Surrogate-model predictions

| formula | space group | case | method | result |
|---|---|---|---|---|
| germanium | - | interstitial Mn, q = +2 | ML-predicted HSE06 | long-range migration barrier 0.51 eV |
| zinc-blende GaSb | - | +2 state of the interstitial Ge atom | ML-estimated r2SCAN | migration energy 1.14 eV |
| rock-salt MgO | - | Br_O bound to a nearest-neighbour O vacancy with charge +1 | ML-r2SCAN | migration energy 4.55 eV |
| AlN | - | substitutional Te on the N sublattice diffusing with a N vacancy in charge state +2, wurtzite | ML-estimated HSE06 | rate-limiting migration barrier 4.83 eV |
| ZnSe | F-43m | F migration by the interstitial mechanism, zinc-blende, charge +1 | estimated r2SCAN | kinetic barrier to long-range diffusion 1.24 eV |
| TiO2 | - | Co atom at an interstitial site in charge state +2, anatase | ML-HSE06 | energy barrier for diffusion (excluding formation) 0.84 eV |
| rutile GeO2 | - | Mn in interstitial configuration, q = +3 | surrogate HSE06 | migration enthalpy 0.85 eV |
| Ga2O3 | - | +2 state of interstitial C atoms, β-phase | ML-estimated r2SCAN | long-range migration barrier 1.36 eV |